These calculated values have been blurred a little, so none is exact.

For reference, the approximate HSE06 complex binding energy (neutral pair from neutral constituents, isolated defects minus complex) for the (F_O–P_Si) defect complex in alpha-quartz SiO2 (P3_221, #154) (remark: the host may rearrange around F_O(0)) is 4.8 eV.
We report the approximate r2SCAN (VASP, relaxed) impurity segregation energy from the bulk for substitutional S on Si site 15, coordinated by 6 Ti and 2 Si, on the film side of the interface between Si and amorphous Ti0.50Si0.50 (wide sample 8) as -1.96 eV.
The approximate HSE06 number for the complex binding energy (neutral pair from neutral constituents, isolated defects minus complex) of the (Al_Zn–Va_Zn) defect complex in indium gallium zinc oxide (InGaZnO4) (P2/m, #10, an ordered alloy) (remark: the host may rearrange around v_Zn(0)) is about 1.84 eV.
For S in Ir at 650 K, the approximate r2SCAN Gibbs energy of GB segregation is about -1.6 eV.
Question: For I in Au at 900 K, what is the Gibbs energy of GB segregation in approximate r2SCAN? Answer: -0.6 eV.
Estimated ΔEc (B0.5Ga0.5O1.29N0.14 minus InGaP2) for a-B0.5Ga0.5O1.29N0.14/InGaP2 (remark: a learned potential made the glass; this method failed its lab check) (approximate r2SCAN with hybrid band edges): 2.17 eV.
[approximate HSE06] The 2D migration barrier in the (0 0 1) plane for Ge_i migration in tungsten selenide (WSe2) (P6_3/mmc, #194, bulk 2H, charge state +2) (remark: r2SCAN's barrier changed by -0.14 eV from the smaller supercell to the larger, so it may not be converged in the cell's size) is 1.18 eV.
Evaluating the transition level ε(0/+2) measured from the VBM for the (P_Ge–H_i) defect complex in zincblende SiGe (an ordered alloy) (remark: at or just beyond a band edge in HSE06) with approximate HSE06 gives about 0.0 eV.
The VBO (HfS2 relative to SnS) that approximate r2SCAN+rVV10 with HSE06 band edges assigns to the 2D heterostructure SnS/HfS2 (remark: this method failed a lab check: barrier for holes) is -1.41 eV.
System: the (F_O–Va_Sn) defect complex in α-SnO; functional: approximate HSE06; complex binding energy (neutral pair from neutral constituents, isolated defects minus complex): about 1.59 eV.
